monoclinic C₁₈H₂₀N₆O₁₀ [C2] by ML-HSE06 → predicted smallest valence-to-conduction band separation at the same k-point 2.9 eV
monoclinic C₁₅H₁₂IBr₃O₅ [P2₁] by ML-r2SCAN+rVV10 → predicted smallest valence-to-conduction band separation at the same k-point 3.2 eV